- Mg6PdGa (I-43m, #217): ML-r2SCAN+D4 formation enthalpy -0.2 eV atom⁻¹
- BeAl2C2 (I-4, #82): ML-HSE estimated bandgap energy 1.7 eV
- CuZn3InS5 (P1), In on Zn's site: ML-HSE (remark: further charges may be stable) (+/0) thermodynamic transition level above the valence band edge 2.2 eV
- Fm-3m Ir(110) on Fm-3m Li3Sb(110): ML-r2SCAN+rVV10 (remark: this method failed a lab check) interfacial work of separation 2.9 J m⁻²
- non-crystalline (SiO2)0.71(B2O3)0.206(Al2O3)0.058(Na2O)0.026: ML-r2SCAN+rVV10 (remark: a learned potential made the glass) formation energy E_f -2.8 eV atom⁻¹
- Gd2UHfO8 (R-3m): ML-r²SCAN effective mass of holes 1.8 m0
- non-crystalline (Sc2O3)0.77(PbO)0.23: ML-r²SCAN (remark: a learned potential made the glass) total dielectric constant (electronic + ionic) 21
- KLiTiSe3 (P21/m, #11): ML-HSE estimated bandgap energy 1.3 eV
- TaOI2Cl (C2/m, #12): ML-r2SCAN+rVV10 effective mass of holes 1.2 m0
- HfRh3/AlGaN2(000-1): ML-r2SCAN with HSE06 band edges (remark: this method failed a lab check) electron barrier height 2.0 eV
- La5PtC28 (P21/m, #11): ML-r²SCAN Drude plasma frequency 3.6 eV
- ScAuGa5 (P4/mmm): ML-r²SCAN Drude plasma frequency 6.0 eV